Formula; Symmetry; Method; Negative ratio of transverse to axial strain
AgCr(PO4)2; C2/m; ML-r2SCAN; 0.221
Pd5V2Ni6; R-3m; ML-r2SCAN; 0.335